Learned estimates of DFT results for materials that may not exist (not calculations).

Sb on Ge's site in GeO2 (space group P3121) was studied in ML-hybrid DFT (HSE06) (remark: further charges may be stable), where its (+/0) charge transition level above the VBM equals 3.99 eV.

β-Ga2O3/β-Al1.5In0.5O3 on β-In0.25Ga1.75O3(−201) was studied in an ML model of a dielectric-dependent hybrid with spin–orbit coupling (remark: this method failed a lab check), where its valence band offset (β-Ga2O3 relative to β-Al1.5In0.5O3) equals 0.14 eV.

Ti2AlN on BAs(110) was studied in ML-DFT (r2SCAN), where its specific interface energy γi equals -0.39 J m-2.

amorphous Te24Ge2S74 was studied in ML-r2SCAN+rVV10 (remark: a learned potential made the glass), where its volumetric mass density equals 3.20 g cm⁻³.

Within ML-DFT (r2SCAN), Y7Ni16PtAu24 intermetallic (space group P6/mmm) is found to have an incompressibility of 146 GPa.

1L-antimonene in contact with Ti(11-20) was studied in ML-r2SCAN+rVV10 with HSE06 band edges (remark: this method failed a lab check), where its ΦBn equals 1.27 eV.

Within ML-r2SCAN+rVV10 with HSE06 band edges, Fm-3m Pt(111) on I-42d AgAlS2(101) (remark: this method failed a lab check) is found to have a ΦBn of 1.78 eV.

Ni3Ga2Se6 (space group R3) was studied in ML-DFT (r2SCAN), where its isotope-pure κph at T = 300 K, averaged over directions (BTE, r2SCAN) equals 4.1 W/(m·K).

The (210) surface of Au2TiAl intermetallic (space group Fm-3m) was studied in ML-DFT (r2SCAN), where its surface energy σ equals 1.39 J m-2.

Within ML-r2SCAN+rVV10, amorphous Si-Sr-Mg-Ge-O (cation ratio Si:Sr:Mg:Ge = 72:13:9:6) (remark: a learned potential made the glass) is found to have a volumetric mass density of 2.77 g cm⁻³.

Within ML-DFT (r2SCAN), La11Ni4In9 (space group Cmmm) is found to have a Drude plasma energy ħΩ_p of 2.27 eV.

NaLiHfCdF8 (space group I-4) was studied in ML-hybrid DFT (HSE06), where its predicted band gap equals 7.97 eV.

Within ML-DFT (r2SCAN), a-SiO2 with a Hf3Sn metal gate (remark: a learned potential made the glass) is found to have a work of adhesion Wad for rigid separation of 1.32 J m-2.

the NbH2/Ge(111) interface was studied in ML-r2SCAN with HSE06 band edges (remark: this method failed a lab check), where its ΦBn equals 0.59 eV.

Within an ML model of a dielectric-dependent hybrid with spin–orbit coupling, the junction between Ba0.5Sr0.5TiO3 and KTa0.75Sb0.25O3 on PrScO3(001) (remark: this method failed a lab check) is found to have a conduction band offset (KTa0.75Sb0.25O3 relative to Ba0.5Sr0.5TiO3) of 0.22 eV.

amorphous Si50Y34Ta16 oxide was studied in ML-hybrid DFT (HSE06) (remark: a learned potential made the glass), where its predicted gap with tail states equals 5.32 eV.

amorphous SiO2/HfO2 with an oxide layer of 50% B and 50% Lu was studied in ML-DFT (r2SCAN) (remark: a learned potential made the glass; this method failed a lab check; the HfO2 is largely crystalline), where its ΔVth equals -0.186 V.

the LaSeF(0001)/rhombohedral Al2O3(0001) heterojunction, coincidence cell 2 was studied in ML-r2SCAN+rVV10 with HSE06 band edges, where its valence band offset (LaSeF relative to Al2O3) equals 2.26 eV.

Bi6MoO12 (bismuth molybdenum oxide) (space group R-3) was studied in ML-DFT (r2SCAN), where its isotope-pure κph at T = 300 K, averaged over directions (BTE, r2SCAN) equals 1.47 W/(m·K).

amorphous Al-Ga-Ti-O (cation ratio Al:Ga:Ti = 48:43:9) was studied in ML-DFT (r2SCAN) (remark: a learned potential made the glass), where its formation energy equals -2.76 eV per atom.

Within an ML model of a dielectric-dependent hybrid with spin–orbit coupling, the junction between K0.5Ag0.5SbO3 and LaIn0.25Y0.75O3 on KNbO3(001) (remark: this method failed a lab check) is found to have a valence band offset (K0.5Ag0.5SbO3 relative to LaIn0.25Y0.75O3) of 0.42 eV.

the V2Ga5/Cd2SeTe(001) interface was studied in ML-DFT (r2SCAN), where its specific interface energy γi equals 0.97 J m-2.

Within ML-hybrid DFT (HSE06), La3BiNAl (space group P21/m) is found to have a predicted band gap of 0.00 eV.

the K3SbTe3Se (11-20) surface (space group R3m) was studied in ML-r2SCAN+rVV10, where its ionization potential equals 3.90 eV.

Within ML-r2SCAN+U+rVV10, LiCd3F8 (lithium cadmium fluoride) (space group Cm) is found to have a mh of 5.4 m₀.

a-SiO2 with a CoIn metal gate was studied in ML-DFT (r2SCAN) (remark: a learned potential made the glass), where its work of adhesion Wad for rigid separation equals 0.04 J m-2.

Within ML-DFT (r2SCAN), the (10-10) surface of Ho3Rh3AlSi2 (space group P-62m) is found to have a surface energy σ of 1.69 J m-2.

ScRhO3 (scandium rhodium oxide) (space group C2/m) was studied in ML-DFT (r2SCAN), where its isotope-pure κph at T = 300 K, averaged over directions (BTE, r2SCAN) equals 28.4 W/(m·K).

Within ML-DFT (r2SCAN), PaCoAu2 intermetallic (space group P4/mmm) is found to have a modulus of rigidity (G) of 42.2 GPa.

Within ML-HSE06 with spin-orbit coupling, KSbTe2 (space group R-3m) is found to have a predicted band gap of 0.97 eV.

Within ML-DFT-PBEsol, Ir7Pd intermetallic (space group Fm-3m) is found to have an incompressibility of 355 GPa.

A Mo-for-Re substitution (MoRe) in Al3ReO8 (aluminum rhenium oxide) (space group Cmmm) was studied in ML-hybrid DFT (HSE06) (remark: further charges may be stable), where its (+/0) charge transition level above the VBM equals 0.42 eV.